Estimates, from a fitted model

For each compound: ML-estimated heat of formation [eV/atom]; ML-estimated elastic modulus [GPa]; ML-estimated incompressibility [GPa]
Pr3Co2O3F9 -3.34 105 92
MgH4(BrO)2 -1.36 30.2 21.4
Nb₃C₂Br₂₃ -0.58 13.9 9.2
Li3WN3 -0.76 102 63
PtGa₃ -0.47 123 116
CrCaSiO₄F -3.15 185 132
Ni₃Pb -0.01 145 144
HfC0.07N0.93 (Fm-3m) -1.88 421 270